{"formula": "strontium orthogermanate", "sg": "Pna21, No. 33", "case": "point defect Co_{i}", "xc": "an ML model of the study of a defect (r2SCAN, against HSE06's band edges)", "remark": "further charges may be stable", "defect's formation energy in mid-gap, under the growth that favours it [eV]": 2.07}
{"formula": "RhBi2 on Ge(110)", "xc": "ML-r²SCAN", "interface energy [J/m²]": 0.53}
{"formula": "ZrNi2Ga/6H-SiC(0001) interface", "xc": "ML-r²SCAN", "interface energy [J/m²]": 1.39}
{"formula": "amorphous silicon zinc oxynitride (Zn/(Si+Zn) = 0.1, N/(N+O) = 0.12)", "xc": "ML-r2SCAN with HSE06's shift", "remark": "a learned potential made the glass; this method failed a lab check", "estimated Tauc gap [eV]": 5.48}
{"formula": "monolayer GeS on Co(10-10)", "xc": "ML-r2SCAN+rVV10", "unrelaxed work of separation [J/m²]": 2.93}
{"formula": "GdBaO2F", "sg": "Imma, No. 74", "case": "(112) facet", "xc": "ML-r²SCAN", "surface energy [J/m²]": 0.77}
{"formula": "Mo2Co2BaRb6F20", "sg": "Fd-3m, No. 227", "case": "evaluated at temperature T = 300 K", "xc": "ML-r2SCAN+U", "isotopically pure lattice thermal conductivity [W/(m K)]": 0.78}
{"formula": "a-Ga0.16Si0.06Se0.3S0.48", "xc": "ML-r2SCAN+rVV10", "remark": "a learned potential made the glass", "density [g/cm³]": 3.19}
{"formula": "RbBH3C4S4", "sg": "C2, No. 5", "xc": "ML-r2SCAN+rVV10", "formation energy [eV per atom]": -0.21}
{"formula": "CaPbV2O8", "sg": "Cc", "xc": "ML-r2SCAN+U", "mean linear thermal expansion at 300 K [ppm/K]": 7.2}
{"formula": "zirconium", "sg": "P63/mmc, No. 194", "case": "Nb as a dilute alloying solute", "xc": "ML-r²SCAN", "heat of solution from its element [eV]": 0.69}
{"formula": "HfCr6Sb3PdPt27", "sg": "C2/m, No. 12", "xc": "ML-r²SCAN", "estimated band gap [eV]": 0.00}